Approximate values: calculated results with some random noise added.

Result for interstitial Mo diffusion in O$_{2}$Ti (I4$_{1}$/amd, No. 141, anatase, 6+ charge state), approximate r2SCAN level, E$_{m}$ (3D): about 2.90 eV.
Evaluating the metastable (0/−) thermodynamic transition level below the conduction band edge for an O self-interstitial neighboring an O self-interstitial (O$_{i}$–O$_{i}$) in GaInO$_{4}$Zn (P2/m, No. 10, atomically ordered alloy) with approximate HSE06 gives about 0.31 eV.
In this work, the E(solute at interface) − E(solute in bulk GaN) for boron substituted for aluminum or gallium at the interface between Al$_{0.25}$Ga$_{0.75}$N and the GaN(0001) substrate (0.71 x 10^14 cm^-2) at the approximate r2SCAN level is 0.02 eV.
The approximate PBE0 result for the (0/2−) thermodynamic transition level above the valence band edge of a La dopant on a Zr site neighboring a La dopant on a Zr site (La$_{Zr}$–La$_{Zr}$) in monoclinic O$_{2}$Zr (P2$_{1}$/c, No. 14) (remark: the host may rearrange around La_Zr–La_Zr(0)) is 1.43 eV.
For the energy of segregation from the bulk for Ga for Si in plane 3 (site 1, with 4 Si as neighbours) at a contact of amorphous Ti0.50Si0.50 on Si, sample 2, the approximate r2SCAN (Ansatz, on VASP's structure, k points: 4) value is about -1.39 eV.
The approximate HSE06 + spin-orbit coupling number for the ΔE$_{v}$ (first layer relative to the second layer) of the Al$_{0.375}$Ga$_{0.625}$As/In$_{0.0625}$Al$_{0.1875}$Ga$_{0.75}$As heterojunction, pseudomorphic on GaAs(001) is -0.16 eV.
For reference, the approximate HSE06 + spin-orbit coupling ΔE$_{c}$ (second layer relative to the first layer) for the AlAs$_{0.125}$Sb$_{0.875}$/GaSb heterojunction, pseudomorphic on InAs(110) is about -0.10 eV.
Within approximate r2SCAN, the migration energy barrier E$_{m}$ parallel to the (0 0 1) plane for Mn migration by the interstitial mechanism in AlN (P63mc, wurtzite, charge +2, unpaired electrons: 5) comes to 1.76 eV.
The approximate r2SCAN (Ansatz, on a learned potential's structure, mesh ang: 32) data give the GB segregation energy E$_{seg}$ per defect for Mo Σ9(221) GB + V_Mo (loose site) as -0.42 eV.
With the approximate HSE06 functional, the E$_{bind}$ ((Mg$_{Ga}$-V$_{Ga}$) (q = -2) from Mg$_{Ga}$ (q = -1) + V$_{Ga}$ (q = -1), positive if bound) for Mg on Ga's site next to a vacancy of Ga in β-Ga2O3 (C2/m) (remark: Mg_Ga–v_Ga can rearrange into a lower defect; v_Ga can rearrange into a lower defect) works out to about -0.58 eV.
With the approximate r2SCAN functional, the site energy for In-site substitution in the third atomic plane of InP (referenced to the main interfacial site) for gallium substituted for aluminum or indium at the interface between In$_{0.5}$Al$_{0.5}$As and the InP(001) substrate (1.43 x 10^14 cm^-2) works out to -0.06 eV.
The ΔE$_{c}$ (top layer relative to the bottom layer) obtained with approximate r2SCAN+rVV10 with HSE06 band edges for a MoSeS/Bi$_{2}$Te$_{3}$ heterobilayer is 0.8 eV.
Approximate HSE06 + spin-orbit coupling | the In$_{0.375}$Al$_{0.625}$As$_{0.5625}$P$_{0.4375}$/InP heterojunction, pseudomorphic on InP(001) | ΔE$_{c}$ (second layer relative to the first layer) | -0.5 eV
Approximate r2SCAN E(solute at interface) − E(solute in bulk In$_{0.5}$Ga$_{0.5}$As) for cadmium substituted for gallium or indium at the interface between In$_{0.5}$Ga$_{0.5}$As and the InP(001) substrate (1.43 x 10^14 cm^-2): 0.1 eV.
We report the approximate HSE06 E$_{bind}$ (neutral defects, positive if bound) for an interstitial H atom neighboring an O dopant on a C site (H$_{i}$–O$_{C}$) in 3C-CSi as about 2.39 eV.
